Estimates for ideal, clean interfaces

Crystal, Theory, Remark, Ideal work of separation [J/m²]
Pm-3m PrB6(111) on Pm-3m LaPd3(111), ML-predicted r2SCAN+rVV10, -, 2.7
tetragonal BaTiO3 (100) on top of Th2N2Te (102), ML-predicted r2SCAN+rVV10, -, 1.99
FeRh (111) on top of cubic TaN (100), ML-predicted r2SCAN+rVV10, -, 2.79
YIr2 (111) on top of Pd (100), ML-predicted r2SCAN+rVV10, -, 4.29
Cmcm NiB(010) on Pm-3m PrB6(111), ML-predicted r2SCAN+rVV10, -, 2.05
ScAuSn (100) on top of Ba2PCl (10-14), ML-predicted r2SCAN+rVV10, -, 1.25
RbHoS2 (0001) on top of Ag2BaSnS4 (100), ML-predicted r2SCAN+rVV10, -, 0.26
FeNi3 (100) on top of TiAl3 (001), ML-predicted r2SCAN+rVV10, -, 4.86
R-3m Ge4As2Te7(0001) on R-3 YI3(0001), ML-predicted r2SCAN+rVV10, -, 0.22
R-3c LaAlO3(10-14) on P-4m2 Si3Ge(112) [diamond structure (110)], ML-predicted r2SCAN+rVV10, -, 2.09
TiGa3 (112) on top of Nb3Sn (110), ML-predicted r2SCAN+rVV10, -, 4.2
film of Y (0001) on SnO2 (110), ML-predicted r2SCAN+rVV10, this method failed a lab check: a work of adhesion's change between two substrates, 5.73
WP2 (021) on top of TaGe2 (10-11), ML-predicted r2SCAN+rVV10, -, 2.06
I41md TaAs(103) on Pm-3m YMg(110), ML-predicted r2SCAN+rVV10, -, 2.41
LaH2 (110) on top of Ti2GaC (0001), ML-predicted r2SCAN+rVV10, -, 1.9
ScSe (100) on top of Hf (0001), ML-predicted r2SCAN+rVV10, -, 2.14
HfSi2 (010) on top of HfH2 (112), ML-predicted r2SCAN+rVV10, -, 2.65
TaSi2 (0001) on top of YN (100), ML-predicted r2SCAN+rVV10, this method failed a lab check: work of separation, 1.8
Ir (111) on top of LiTl (110), ML-predicted r2SCAN+rVV10, -, 3.14
LaSb (100) on top of NbAu2 (10-10), ML-predicted r2SCAN+rVV10, -, 2.58
FeB (001) on top of Sr2Ru3O10 (10-1), ML-predicted r2SCAN+rVV10, -, 3.57
PmPo (100) on top of Co2MnSn (100), ML-predicted r2SCAN+rVV10, -, 2.44
ZrTe (11-20) on top of Mo3Al2C (110), ML-predicted r2SCAN+rVV10, -, 2.37
P63/mmc Hf(0001) on Fm-3m HgF2(100), ML-predicted r2SCAN+rVV10, this method failed a lab check: work of separation, 5.91
film of RuAl (110) on Mo5Si3 (101), ML-predicted r2SCAN+rVV10, "this method has passed no lab check, and failed one on pairs that react", 4.32
ZrPtGe (100) on top of NaCl (110), ML-predicted r2SCAN+rVV10, this method failed a lab check: work of separation, 0.97
ZrIr3 (100) on top of Pt2B (10-10), ML-predicted r2SCAN+rVV10, -, 4.52
C2/m Ti8Se3(001) on I4/mcm Ta2Ni(110), ML-predicted r2SCAN+rVV10, -, 3.92
I41md NbP(001) on Pa-3 PdSb2(100), ML-predicted r2SCAN+rVV10, -, 2.99
Pm-3m CoGa(111) on Im-3m Cr(110), ML-predicted r2SCAN+rVV10, -, 4.51
V5Si3 (101) on top of ZnSiO3 (100), ML-predicted r2SCAN+rVV10, this method failed a lab check: work of separation, 2.58
Cu (110) on top of TiC (100), ML-predicted r2SCAN+rVV10, -, 2.34